| formula | space group | theory | remark | result |
|---|---|---|---|---|
| FeNi8Au3 | Amm2 | ML-r2SCAN | - | formation enthalpy 0.1 eV per atom |
| interface of In0.25Al0.6875Ga0.0625As0.75P0.25 with SiGe (87.5% Ge) on a (110) In0.5625Al0.4375P substrate | - | ML-HSE06+SOC | this method failed a lab check | conduction-band offset (Si0.125Ge0.875 minus In0.25Al0.6875Ga0.0625As0.75P0.25) -0.3 eV |